fwiw the ML-estimated thermal conductivity of KAl2AgSe4 is 0.24 W/(m K)

IrKSeO has an ML-estimated thermal conductivity that is 14.3 W/(m K).

At room temperature, Al$_5$Nd$_3$O$_{12}$ has an ML-estimated room-temperature thermal conductivity of 10.8 W/(m K).

In the case of Sc$_2$SeTe$_2$, the room-temperature ML-estimated room-temperature thermal conductivity is 2.01 W m⁻¹ K⁻¹.

As discussed, the ML-estimated thermal conductivity of CeMg2Bi2 is 7.6 W/m·K.

Importantly, the ML-estimated thermal conductivity of Ta$_9$Er$_2$Li$_2$As$_3$S$_{22}$ is 2.0 W/(m K).

The standard ML-estimated room-temperature thermal conductivity of SrH$_2$O$_2$ is 14.0 W/(m K).

Q: What is the ML-estimated thermal conductivity κ of NbCa$_2$N$_3$?
A: 9.7 W/(m K).